Estimated by a model fitted to DFT

Interstitial Mo (Mo_i) diffusion in aluminum(III) oxide (Al2O3) (#12) (θ-phase, neutral) was studied in ML-HSE06, where its migration barrier equals 0.52 eV.
Diffusion of C-site Fe via C vacancies in carbon (C) (#227) (diamond-cubic, -2 charge state) was studied in ML-estimated r2SCAN, where its migration barrier equals 7.2 eV.
Within surrogate r2SCAN, Nb migration by the interstitial mechanism in Si (Fd-3m) (diamond-cubic, charge +1) is found to have a migration barrier of 2.02 eV.
Within ML-estimated HSE06, Ca migration by the vacancy mechanism in GaP (F-43m) (zinc-blende, on Ga's site, paired with a vacancy of Ga, charge -4) is found to have a migration barrier of 2.25 eV.
Interstitial He (He_i) diffusion in zinc telluride (ZnTe) (#216) (zinc-blende, +2 charge state) was studied in ML-estimated r2SCAN, where its migration barrier equals 0.74 eV.
Interstitial S (S_i) diffusion in yttrium oxide fluoride (YOF) (#166) (rhombohedral, +2 charge state) was studied in ML-estimated r2SCAN, where its migration barrier equals 1.49 eV.
Within estimated r2SCAN, interstitial Co (Co_i) diffusion in ordered Si0.5Ge0.5 (#216) (ordered zinc-blende, +3 charge state) is found to have a migration barrier of 0.9 eV.
O migration by the vacancy mechanism in W (Im-3m) (bcc, on W's site, paired with a vacancy of W) was studied in ML-estimated r2SCAN, where its migration barrier equals 1.78 eV.
P migration by the interstitial mechanism in SiO2 (P3221) (α-quartz, charge +5) was studied in ML-estimated HSE06, where its migration barrier equals 1.44 eV.
Interstitial Fe (Fe_i) diffusion in zirconium(IV) oxide (ZrO2) (#137) (tetragonal, +2 charge state) was studied in ML-HSE06, where its migration barrier equals 2.3 eV.
Mg migration by the interstitial mechanism in GaAs (F-43m) (zinc-blende, charge 0) was studied in estimated HSE06, where its migration barrier equals 1.1 eV.
Within surrogate r2SCAN, diffusion of Ga-site Zr via Ga vacancies in gallium mononitride (GaN) (#186) (wurtzite, -2 charge state) is found to have a migration barrier of 2.39 eV.
Diffusion of Au-site Mo via Au vacancies in gold (Au) (#225) (fcc) was studied in ML-estimated r2SCAN, where its migration barrier equals 1.04 eV.
Within ML-estimated r2SCAN, diffusion of Si-site Mn via Si vacancies in nickel monosilicide (NiSi) (#62) (orthorhombic) is found to have a migration barrier of 1.74 eV.
Diffusion of Zn-site Fe via Zn vacancies in zinc monoxide (ZnO) (#186) (wurtzite, -1 charge state) was studied in estimated r2SCAN, where its migration barrier equals 1.11 eV.
Interstitial Sb (Sb_i) diffusion in germanium(IV) oxide (GeO2) (#136) (rutile, +1 charge state) was studied in ML-estimated HSE06, where its migration barrier equals 1.02 eV.
Interstitial As (As_i) diffusion in carborundum (SiC) (#216) (3C, -1 charge state) was studied in ML-r2SCAN, where its migration barrier equals 1.82 eV.
Within surrogate r2SCAN, interstitial Pd (Pd_i) diffusion in titanium(IV) oxide (TiO2) (#136) (rutile, +4 charge state) is found to have a migration barrier of 1.64 eV.
Interstitial Be (Be_i) diffusion in tungsten(IV) selenide (WSe2) (#194) (bulk 2H, +2 charge state) was studied in estimated r2SCAN, where its migration barrier equals 0.79 eV.
Within ML-HSE06, Ge migration by the interstitial mechanism in Sc2O3 (Ia-3) (bixbyite, charge +4) is found to have a migration barrier of 2.05 eV.
Within ML-estimated r2SCAN, S migration by the vacancy mechanism in BeO (P63mc) (wurtzite, on O's site, paired with a vacancy of O, charge 0) is found to have a migration barrier of 5.08 eV.
Diffusion of O-site As via O vacancies in hafnium(IV) oxide (HfO2) (#29) (polar orthorhombic, +3 charge state) was studied in ML-estimated HSE06, where its migration barrier equals 1.91 eV.
Within ML-HSE06, interstitial Se (Se_i) diffusion in gallium(III) antimonide (GaSb) (#216) (zinc-blende, neutral) is found to have a migration barrier of 0.9 eV.
Interstitial P (P_i) diffusion in germanium (Ge) (#227) (diamond-cubic, +1 charge state) was studied in ML-predicted r2SCAN, where its migration barrier equals 0.56 eV.
Fe migration by the interstitial mechanism in AlN (P63mc) (wurtzite, charge +3) was studied in ML-predicted HSE06, where its migration barrier equals 2.11 eV.
Diffusion of Sn-site Mo via Sn vacancies in tin(IV) oxide (SnO2) (#136) (rutile, -2 charge state) was studied in ML-predicted r2SCAN, where its migration barrier equals 3.53 eV.
C migration by the interstitial mechanism in Cu2O (Pn-3m) (cuprite, charge +2) was studied in surrogate r2SCAN, where its migration barrier equals 1.03 eV.
Interstitial S (S_i) diffusion in ordered Hf0.5Zr0.5O2 (#7) (ordered ferroelectric, neutral) was studied in surrogate HSE06, where its migration barrier equals 0.92 eV.
Re migration by the interstitial mechanism in Y3Al5O12 (Ia-3d) (garnet, charge +2) was studied in estimated r2SCAN, where its migration barrier equals 1.28 eV.
Within ML-estimated HSE06, interstitial La (La_i) diffusion in yttrium(III) fluoride (YF3) (#62) (orthorhombic, +3 charge state) is found to have a migration barrier of 2.1 eV.
Interstitial As (As_i) diffusion in tungsten(IV) sulfide (WS2) (#194) (bulk 2H, +1 charge state) was studied in surrogate r2SCAN, where its migration barrier equals 0.93 eV.
Interstitial F (F_i) diffusion in titanium(IV) carbide (TiC) (#225) (rock-salt) was studied in ML-estimated r2SCAN, where its migration barrier equals 3 eV.